Estimated by a model fitted to DFT

HfO2 in Pca21, vacancy of O next to interstitial Li; ML-estimated HSE06 (remark: shallow levels aren't counted); ε(3+/+) − E<sub>v</sub>: 3.46 eV
alpha-Al<sub>2</sub>O<sub>3</sub> in R-3c, Li–P defect pair (Li<sub>i</sub>–P<sub>O</sub>); ML-estimated HSE06; E<sub>b</sub> (positive means attraction) for (P<sub>O</sub>-Li<sub>i</sub>)<sup>••••</sup> from P<sub>O</sub><sup>•••</sup> + Li<sub>i</sub><sup>•</sup>: -0.63 eV
3C-SiC, Cl–N defect pair (Cl<sub>i</sub>–N<sub>C</sub>); ML-HSE06; E<sub>b</sub> (positive means attraction) for (N<sub>C</sub>-Cl<sub>i</sub>)<sup>×</sup> from N<sub>C</sub><sup>•</sup> + Cl<sub>i</sub>′: 1.12 eV
m-ZrO<sub>2</sub>, O–Mg defect pair (O<sub>i</sub>–Mg<sub>Zr</sub>); ML-estimated HSE06 (remark: shallow levels aren't counted); ε(+/0) − E<sub>v</sub>: 1 eV